# Approximate values from a learned model for real and hypothetical materials

In0.375Al0.625As0.875Sb0.125/InSb on InP(001) was studied in ML-HSE06 + SOC (remark: this method failed a lab check), where its conduction band step from In0.375Al0.625As0.875Sb0.125 to InSb equals -0.3 eV.
C on the Sb site in K2LiSb [No. 63] was studied in ML-HSE06 hybrid DFT (remark: further charges may be stable), where its donor level (+/0) above Ev equals 0.7 eV.
Within ML-r2SCAN meta-GGA, the amorphous HfSiO4/TaSi3 interface (remark: a learned potential made the glass) is found to have an unrelaxed W_sep of 0.9 J/m2.
The (001) surface of Sm2PbO [P4/nmm] was studied in ML-r2SCAN meta-GGA, where its surface formation energy equals 0.6 J/m2.
A (001) slab of La3Pt4Zn7 [No. 71] was studied in ML-r2SCAN meta-GGA, where its surface formation energy equals 1.1 J/m2.
Mg3Sc3Al8Sn3 [No. 1] was studied in ML-r2SCAN meta-GGA, where its estimated VBM–CBM gap equals 0.0 eV.
RuAl(110) on CaMoO4(001) (scheelite structure) was studied in ML-r2SCAN+rVV10 with HSE06 band edges, where its n-type Schottky barrier height equals 0.7 eV.
Within ML-r2SCAN meta-GGA, Cs2Cr2O7 [No. 2] is found to have a shear modulus μ of 7 GPa.
Within ML-HSE06 hybrid DFT, interstitial H in RuO2 (ruthenia) [No. 14] (remark: further charges may be stable) is found to have a donor level (+/0) above Ev of 1.3 eV.
Te-Ge-In glass (18 at.% Ge and 10 at.% In, balance Te) was studied in ML-r2SCAN+rVV10 (remark: a learned potential made the glass), where its elastic modulus (E) equals 22 GPa.
Within ML-HSE06 hybrid DFT, LaCuSeS [No. 156] is found to have an ε_inf of 7.2.
Pm-3m ZrRh3(100) on P4/nmm PrOCl(001) was studied in ML-r2SCAN+rVV10 with HSE06 band edges (remark: this method failed a lab check; 4f levels left out), where its n-type Schottky barrier height equals 2.0 eV.
Within ML-r2SCAN+rVV10, Rb2CuPd2S4 [No. 69] is found to have an estimated VBM–CBM gap of 0.4 eV.
Within ML-r2SCAN+rVV10, the (210) surface of Sr2Ni3Sb4 [P-4m2] is found to have an electron work function of 3.9 eV.
Tl7InAs7PSe16 [No. 15] was studied in ML-r2SCAN+rVV10, where its shear modulus μ equals 11 GPa.
Within ML-r2SCAN+rVV10 with HSE06 band edges, monolayer arsenene on HfN(100) (remark: this method failed a lab check) is found to have an n-type Schottky barrier height of 0.4 eV.
Ba4Y3Si20 [No. 223] was studied in ML-r2SCAN, quasi-harmonic to first order, where its direction-averaged linear expansion coefficient αL(300 K) computed with the r2SCAN functional equals 12 ppm/°C.
Within ML-r2SCANh, LiAlTa2Nb2O12 [No. 35] is found to have an ε_inf of 4.6.
Ba5Ru2O9I2 [P63/mmc] was studied in ML-r2SCAN meta-GGA, where its electron effective mass m* equals 6 mₑ.
amorphous Ir68H32 at 2.066 g/cm³ was studied in ML-r2SCAN meta-GGA (remark: a learned potential made the glass), where its low-frequency dielectric constant equals 15.
Ba4Al6O12S [No. 217] was studied in ML-r2SCAN meta-GGA, where its ε_inf equals 2.9.
La6In2V [No. 225] was studied in ML-r2SCAN meta-GGA, where its B0 equals 36 GPa.
Within ML-r2SCAN+rVV10 with HSE06 band edges, Cu(111) on ZrO2(001) (baddeleyite structure) is found to have an n-type Schottky barrier height of 1.3 eV.
A neutral Sb vacancy in Sn3SbAs [No. 164] (Sb-rich) was studied in ML-r2SCAN+rVV10, where its formation energy equals 1.4 eV.
Zr2Sc15In18Ag3 [P1] was studied in ML-r2SCAN meta-GGA, where its enthalpy of formation equals -0.5 eV/atom.
Within ML-r2SCAN meta-GGA, MgPo(BO3)2 [No. 148] (remark: without LO-TO splitting) is found to have a highest-frequency Γ mode without LO–TO splitting of 1267 cm⁻¹.
amorphous B63Al37 oxide was studied in ML-r2SCAN+rVV10 (remark: a learned potential made the glass), where its elastic modulus (E) equals 61 GPa.
Within ML-r2SCAN with HSE06 band edges, HfGa3 deposited on CdSe (0001) (remark: this method failed a lab check) is found to have an n-type Schottky barrier height of -0.4 eV.
tin aluminum indium oxide glass (Sn0.52Al0.25In0.23O1.76) was studied in ML-r2SCAN+rVV10 (remark: a learned potential made the glass), where its density (d) equals 6.0 g/cm^3.
Within ML-r2SCAN+rVV10 with HSE06 band edges, Co(0001) on MgF2(100) (rutile structure) is found to have an n-type Schottky barrier height of 3.0 eV.
Ca4Mg2Hf5GeO18 [No. 12] was studied in ML-r2SCAN meta-GGA, where its static dielectric constant equals 15.
Within ML-HSE06 hybrid DFT, tantalum magnesium silicon oxide glass (Ta0.57Mg0.24Si0.19O2.045) (remark: a learned potential made the glass) is found to have an estimated E_gap (incl. tail states) of 4.9 eV.